| formula | space group | method | bulk modulus [GPa] |
|---|---|---|---|
| AlSnBr6 | P1 | ML-r²SCAN | 8 |
| monoclinic ordered OsGe0.25Si1.75 | Cc | ML-r²SCAN | 213 |
| Y6MgRu5 | P3m1 | ML-r²SCAN | 95 |
| hexagonal Mo5Pa7 | P63/mmc | ML-r²SCAN | 148 |